Neural-network predictions (not calculations)

GeRb6Sb2Sn4Te13 [P-1, No. 2] was studied in ML-r²SCAN+rVV10, quasi-harmonic to first order, where its α_V/3 at room temperature (r2SCAN) equals 24.9 ppm/K.
I8Li7 [C2, No. 5] was studied in ML-r2SCAN meta-GGA, where its electron effective mass equals 2.71 mₑ.
A dilute Co dopant in α-chromium metal was studied in ML-r2SCAN meta-GGA, where its solution enthalpy referenced to the pure solute element equals 0.55 eV.
Ge3Sb4 [R-3, No. 148] was studied in ML-r2SCAN meta-GGA, where its average linear thermal expansivity at room temperature equals 10.0 ppm/K.
a BaxSr1−xTiO3 (x = 0.5)/Ba0.5Sr0.5Sn0.5Ti0.5O3 heterostructure, strained to NdGaO3 (001) was studied in an ML model of a dielectric-dependent hybrid + SOC (remark: this method failed a lab check), where its conduction band offset ΔE_c (positive if lower in Ba0.5Sr0.5TiO3) equals 1.36 eV.
amorphous P9Te53S38 was studied in ML-r²SCAN with HSE06's shift (remark: a learned potential made the glass; this method failed a lab check), where its estimated Tauc gap energy E_T equals 0.72 eV.
Within ML-r2SCAN meta-GGA, a solid solution of zinc in platinum at a temperature of 600 K is found to have a GB segregation free energy of 0.01 eV.
EuNaO8S2 [P2_1/m, No. 11] (at 300 K) was studied in ML-r2SCAN meta-GGA, where its lattice thermal conductivity without isotope scattering equals 1.41 W/mK.
Ba2Si2Te5(010) surface [Pna2_1, No. 33] (from the bulk band edges) was studied in ML-r²SCAN+rVV10, where its ionization energy equals 5.22 eV.
amorphous Si45H36N19 at 2.455 g/cm³ was studied in ML-r2SCAN meta-GGA (remark: a learned potential made the glass), where its static dielectric constant ε_0 equals 10.8.
a-TiAlON (32.4 at.% Ti, 8.1 at.% Al, 25 at.% O and 34.5 at.% N) was studied in ML-r²SCAN+rVV10 (remark: a learned potential made the glass), where its mass density ρ_m equals 4.02 g/cm^3.
Within ML-r²SCAN+rVV10, MoPaReU3 [P3m1, No. 156] is found to have a bulk elastic modulus of 186 GPa.
Within ML-r²SCANh, Ba15CaMo8O40 [P1, No. 1] is found to have an E_form of -2.79 eV/atom.
Within ML-r2SCAN meta-GGA, Sr5V3O12Cl [P63/m] is found to have an ε_∞ of 3.26.
Within ML-r²SCAN+rVV10 with HSE06 band edges, tetragonal MoO2(001) on tetragonal Ca4Sb2O(001) (remark: this method failed a lab check) is found to have a φ_Bn of 1.24 eV.
A substitutional Nb impurity at the Ca site in CaRuO3 (calcium ruthenium trioxide) [R-3, No. 148] was studied in ML-r2SCAN meta-GGA (remark: further charges may be stable), where its charge-state transition level (+/0) referenced to the VBM equals 1.56 eV.